Surrogate-model predictions

Formula  Space group  Case  Method  Result
4H-silicon carbide  -  F-on-Si substitution paired with a F-on-C substitution (FSi–FC)  estimated HSE06  E_bind ((F_C–F_Si)^× from F_C^• + F_Si′, positive means attraction) 4.37 eV
monoclinic HfO2  P21/c  Sn on Hf's site next to Te on O's site  ML-predicted HSE06  E_bind ((Sn_Hf–Te_O)′′ from Sn_Hf′′ + Te_O^×, positive means attraction) 0.81 eV